Approximate values from a learned model for real and hypothetical materials (not first-principles results).

Formula & Symmetry & System & Method & Remark & Result \\
\hline
ThSN & #129 & - & ML-DFT-HSE06 & - & estimated band gap 0.28 eV \\
(111) Cd$_{3}$MnO$_{2}$(RuO$_{3}$)$_{2}$ surface & #12 & - & ML-r2SCAN+U & - & E$_{surf}$ 0.98 J m-2 \\
Sc3NbSe2 & F-43m & - & ML-r2SCAN+rVV10 & - & plasma frequency 1.84 eV \\
Pd$_{5}$Au$_{5}$Se$_{8}$ & #15 & pair of Pd_Se and Se_Pd antisite defects, charge: 0 & ML-DFT-r2SCAN & - & formation energy of a close antisite pair 1.82 eV \\
a-Se$_{38}$Ge$_{33}$S$_{18}$As$_{11}$ & - & - & ML-r2SCAN+D3 & a learned potential made the glass & estimated band gap (tail states excluded) 1.65 eV \\
Rh8B11 & Imm2 & (031) surface & ML-DFT-r2SCAN & - & E$_{surf}$ 1.78 J m-2 \\
Sr2Ni3Ag2As4 & P4/mbm & - & ML-DFT-r2SCAN & - & plasma frequency 3.48 eV \\
Ra$_{3}$SrNp$_{4}$O$_{11}$ & #127 & 300 K & ML-DFT-r2SCAN & - & lattice thermal conductivity without isotope scattering 1.89 W m⁻¹ K⁻¹ \\
Tl$_{4}$MnRu$_{3}$O$_{14}$ & #166 & neutral vacancy on the O sublattice, under oxygen-rich conditions & ML-DFT-r2SCAN & - & defect formation energy 0.72 eV \\
Cs$_{2}$Zn$_{3}$Te$_{4}$ & #72 & - & ML-r2SCAN+rVV10 & - & effective hole mass 0.89 m₀ \\
C$_{10}$H$_{18}$O$_{6}$Zn & #14 & pair of C_Zn and Zn_C antisite defects, charge: 0 & ML-DFT-r2SCAN & - & formation energy of a close antisite pair 3.06 eV \\
BiZrSbO$_{6}$ & #149 & - & ML-r2SCAN+rVV10 & - & ΔH$_{f}$ -2.25 eV/atom \\